ML estimates for known or invented materials

compound, theory, remark, energy of formation ΔE_f [eV atom⁻¹]
amorphous Ge58As35Sb7, ML-r²SCAN+rVV10, a learned potential made the glass, 0.1
amorphous Mg0.66Al0.18Ba0.16O0.71N0.25, ML-r²SCAN+rVV10, a learned potential made the glass, -2.4
amorphous Hf0.7Al0.3O0.91N0.63, ML-r²SCAN+rVV10, a learned potential made the glass, -2.7
amorphous ZrO2/Al2O3-doped SiO2 (7.1 mol% ZrO2 and 2 mol% Al2O3), ML-r²SCAN+rVV10, a learned potential made the glass, -3.0
amorphous Se51Al37In12, ML-r²SCAN+rVV10, a learned potential made the glass, -0.9
amorphous S44Hf34Te22, ML-r²SCAN+rVV10, a learned potential made the glass, -1.3
amorphous Sb74Se13Ge9Te4, ML-r²SCAN+rVV10, a learned potential made the glass, 0.1
amorphous Co58Hf21Nb17Ge4, ML-r2SCAN, a learned potential made the glass, -0.1
amorphous Mg61Hf39 oxide, ML-r²SCAN+rVV10, a learned potential made the glass, -3.3
"amorphous ZnO-Ga2O3-SnO2 (19.8 mol% Ga2O3 and 18 mol% SnO2, balance ZnO)", ML-r²SCAN+rVV10, a learned potential made the glass, -1.8
amorphous Si0.78Ti0.22O2, ML-r²SCAN+rVV10, a learned potential made the glass, -3.0
"amorphous SiO2-TeO2-B2O3 (24.2 mol% TeO2 and 5.3 mol% B2O3, balance SiO2)", ML-r²SCAN+rVV10, a learned potential made the glass, -2.5
amorphous Si67Mg19Al14 oxide, ML-r²SCAN+rVV10, a learned potential made the glass, -3.0
amorphous Fe54B27Zr19, ML-r2SCAN, a learned potential made the glass, -0.1
amorphous La73Al23Hf4 oxide, ML-r²SCAN+rVV10, a learned potential made the glass, -3.6
amorphous Te51Sn37As12, ML-r²SCAN+rVV10, a learned potential made the glass, 0.0
amorphous Ti0.56Si0.44O0.8N0.8, ML-r²SCAN+rVV10, a learned potential made the glass, -2.2
amorphous Si0.44Zr0.31P0.25O1.29N0.55, ML-r²SCAN+rVV10, a learned potential made the glass, -2.4
"amorphous SiO2-CaO-MgO (28 mol% CaO and 17 mol% MgO, balance SiO2)", ML-r²SCAN+rVV10, a learned potential made the glass, -3.1
amorphous Al0.93La0.07O1.19N0.21, ML-r²SCAN+rVV10, a learned potential made the glass, -3.0
"amorphous Ta2O5-TiO2 (34.2 mol% Ta2O5, balance TiO2)", ML-r²SCAN+rVV10, a learned potential made the glass, -3.1
amorphous Hf73Al10Fe9Zr8 oxide, ML-r²SCAN+rVV10, a learned potential made the glass, -3.6
amorphous P2O5/B2O3-doped SiO2 (7.1 mol% P2O5 and 2.7 mol% B2O3), ML-r²SCAN+rVV10, a learned potential made the glass, -2.8
amorphous Al80B11Nb9, ML-r2SCAN, a learned potential made the glass, 0.0
amorphous Fe75P14Zr8Co3, ML-r2SCAN, a learned potential made the glass, -0.1
amorphous Y0.4Hf0.31Al0.26La0.03O0.83N0.55, ML-r²SCAN+rVV10, a learned potential made the glass, -2.8
amorphous B47Si6Te47, ML-r²SCAN+rVV10, a learned potential made the glass, 0.1
"amorphous Ta2O5-ZrO2-Al2O3 (32.6 mol% Ta2O5 and 6.2 mol% Al2O3, balance ZrO2)", ML-r²SCAN+rVV10, a learned potential made the glass, -3.3
amorphous B46H54 at 2.063 g/cm³, ML-r²SCAN+rVV10, a learned potential made the glass, 0.0
amorphous Si39Hf31Al30 oxide, ML-r²SCAN+rVV10, a learned potential made the glass, -3.2
amorphous Ni44H23Ti33 at 2.247 g/cm³, ML-r²SCAN+rVV10, a learned potential made the glass, -0.2
amorphous Co52Ba36Mo7Nb5, ML-r2SCAN, a learned potential made the glass, 0.1